# Surrogate-model predictions

formula	space group	theory	effective electron mass in the c direction [m₀]
Ca₂Se₅	I4/m	ML-r2SCAN+rVV10	0.9
Li₄SnO₄	Pnma	ML-r²SCAN	0.6
K₂LiScAs₂	Ibam	ML-r2SCAN+rVV10	1.0
Ag₅YBr₄F₄	Cmmm	ML-r2SCAN+U	0.4